tetragonal As₄PdRh₂V₃ [P4̄m2] by ML-r2SCAN => R(633 nm) 51.9 %
tetragonal AgCa₂In₈ [P4/mmm] by ML-r2SCAN => R(633 nm) 80.2 %
trigonal In₃La₁₂SrY [P3̄m1] by ML-r2SCAN => R(633 nm) 66.3 %
monoclinic Ga₂LaPt₃ [C2/m] by ML-r2SCAN => R(633 nm) 56.5 %
Sc5NiPd2 [Pbam] by ML-r2SCAN => R(633 nm) 51.8 %
Ca2MgGe3 [Fmmm] by ML-r2SCAN => R(633 nm) 35.9 %
tetragonal Cu₃S₄Si [I4̄2m] by ML-r²SCAN+rVV10 => R(633 nm) 10.5 %
AlCr3Fe2Pd18 [P4/mmm] by ML-r2SCAN => R(633 nm) 65.6 %